Panel (b): CsYTe2, room-temperature ML-estimated smallest direct gap 2.6 eV.
CSe displays an ML-estimated direct band-gap energy of 2.56 electron volts.